To the reader: each result here is what a machine-learned model estimates the named functional would give, not a calculation or measurement. Some random noise has been added.

Checked the ML-r2SCAN relaxed work of separation for a film of La(111) on TiN(001) with 9.5e14 atoms/cm² of carbon at the interface (remark: not checked against measurements) and got about 0.13 J m-2.
For TiGe₂ (C54) on Si(111) with boron on the Si sublattice at the interface (remark: an idealized interface), the interfacial segregation energy expected from ML-r2SCAN is -1.2 eV.
Based on ML-HSE06, the binding energy (positive if they attract) (between neutral defects) for Bi on a lattice site paired with Cl on a lattice site (Bi_{Si}–Cl_{Si}) in Si is estimated at 1.6 eV.
Estimated relaxed separation work (lower of the values for leaving the impurity on the film or on the substrate) for the NiAl(110)/Hf-terminated SrHfO₃(101) stack with carbon at 0.67 monolayer coverage between the layers (remark: this method failed a lab check: a work of adhesion's change between two substrates) (ML-r2SCAN+rVV10): 0.73 J m-2.
The ML-r2SCAN data give the segregation energy per dopant atom for an interface between ScGe (CrB type) and SiGe(100) containing the hafnium interstitial (remark: an idealized interface) as -1.8 eV.
Entry for the W(110)/quartz-type SiO₂(0001) boundary decorated with chromium at a dose of 2.4e14 cm^-2 (remark: this method failed a lab check: a work of adhesion's change between two substrates): ML-r2SCAN+rVV10 relaxed separation work (lower of the values for leaving the impurity on the film or on the substrate) = about 0.60 J m-2.
Estimated E_bind for neutral defects (positive = bound) for a vacancy of Si next to Ag on Si's site in diamond cubic Si (Fd-3m) (ML-HSE06): 2.3 eV.
The pairing energy (isolated neutral defects minus neutral pair, positive if bound) that ML-HSE06 assigns to single-layer WS₂ with a single hafnium adatom sitting right next to the P_S substitutional defect is about 1.4 eV.
